Estimates, from a fitted model

For each compound: ML-estimated formation enthalpy [eV/atom]; ML-estimated bulk modulus [GPa]; ML-estimated thermal conductivity [W/(m K)]; ML-estimated volume per atom [Å³ per atom]; ML-estimated Debye temperature [K]
Zn$_{0.98}$Ni$_{0.02}$O (P6$_{3}$mc), -1.80 140 26.3 12.00 420
FeAg$_{2}$SnO$_{4}$, -1.17 120 2.86 13.74 280
KZn2O2, -1.58 74 3.98 14.44 360
SnRu, -0.19 140 15.1 18.12 300
Sn$_{5}$Se$_{4}$, -0.38 35 0.98 27.1 190
As$_{2}$Dy$_{2}$EuSe$_{7}$, -1.32 47 0.80 25.6 210
Li4Sn, -0.42 26 4.65 17.81 340
Ta$_{3}$Al$_{4}$ (Immm), -0.30 160 19.4 16.33 400
AsCl$_{3}$GaH$_{2}$KO$_{4}$, -1.53 19 1.13 18.10 230
CsRb$_{2}$GeAsF$_{10}$, -2.73 21 0.60 17.95 200
MoTe$_{0.78}$Se$_{1.22}$, -0.59 45 16.2 22.0 230
NbAl7O13, -3.34 190 4.95 9.77 790
KCu$_{0.02}$Zn$_{0.98}$F$_{3}$, -2.84 79 5.4 13.31 430
Tm2Mg6Ti5Ni2O21, -3.11 170 2.37 10.65 600
Cs$_{2}$SnI$_{0.8}$Cl$_{5.2}$, -1.67 11 0.56 33.0 130
Rh0.95S0.05Sn, -0.54 150 6.9 17.60 300
MgAl$_{3}$, -0.04 62 148 18.04 440
Sm$_{2}$GaO$_{4}$F, -3.45 130 2.88 13.67 400
Cs3Y2Au2Br15, -1.47 12 0.442 36.0 110
HfTaGe4Rh2, -0.59 170 7.7 16.01 320
Rb$_{2}$ReI$_{6}$, -0.83 13 0.59 40.3 100
Eu$_{2}$Bi$_{2}$P$_{2}$O$_{11}$, -2.67 110 3.08 13.22 350
Zn(SmS$_{2}$)$_{2}$ (Pnma), -1.95 64 1.94 23.8 280
VNS, -0.83 80 11.0 14.19 440
LaHO$_{2}$, -2.81 78 4.01 13.00 340
As0.0485Nb0.9215S2, -1.14 59 5.1 19.51 300
Hf5Ga2.14Sn0.86, -0.51 120 6.7 20.1 270
FeI$_{3}$, -0.30 13 1.11 35.6 120
Cs$_{2}$EuH$_{4}$, -0.46 12 1.60 25.1 160
YAg$_{3}$Br$_{6}$, -1.19 22 0.305 28.3 130
Mg2Au3, -0.48 100 81 17.23 210
Al2Rh, -0.82 150 43.8 14.73 470